{"formula": "BeAl2GeP4", "sg": "I-4", "case": "temperature: 300", "xc": "ML-DFT-r2SCAN", "mean lattice thermal conductivity with one isotope of each element at 300 K by the Boltzmann equation in r2SCAN [W/(m K)]": 65}